The following values are all machine-learning estimates of the named functional's results, rather than calculations or measurements. Some random noise has been added.

ML-predicted r2SCAN puts the dopant segregation energy (positive if the dopant prefers the semiconductor interior to every interface site) for TiSi2 (C54) on Ge(001) with one B atom in place of a host Ge atom at the interface (remark: an idealized interface) at -0.78 eV.
Here the work of separation (relaxed separated slabs minus the joined interface, per unit area, with the impurity on its preferred side) for an interface holding Si at an areal density of 5.6 nm^-2 between AgMg(110) and Mg-ended aluminium diboride-type MgB2(0001) (remark: this method has passed no lab check, and failed one on pairs that react) is given by ML-predicted r2SCAN+rVV10 as about 2.0 J/m².
Next is an interface holding 5.9 atoms of Cr per square nanometre between Rh(001) and CaF2(111) (fluorite structure) (remark: not checked against measurements), where ML-predicted r2SCAN puts the relaxed separation work at about 1.2 J/m2.
The ML-predicted HSE06 result for the defect-pair binding energy of substitutional Li on the C site in the first coordination shell of one P atom in place of a host C atom in diamond (remark: all defects neutral) is 6.79 eV.
For zircon, ZrSiO4 with the Li-on-Zr substitution sitting right next to a single Pd interstitial, we find the ML-predicted HSE06 binding energy (drop in energy from two distant neutral defects to one neutral pair) to be 7.96 eV.
Going by ML-predicted r2SCAN, the segregation energy (minimum dopant energy over interface sites minus its energy within the semiconductor) for H at an interstitial site at the buried interface of YGe-covered Si(110) (remark: an idealized interface) should be about -1.73 eV.
For a system consisting of Ta-ended CuAl2-type Ta2B(001) coated with Nb(110), with 1.2e15 Zr atoms per square centimetre at the boundary (remark: not checked against measurements), the ML-predicted r2SCAN work of separation (relaxed separated slabs minus the joined interface, per unit area, with the impurity on its preferred side) is 3.4 J/m2.
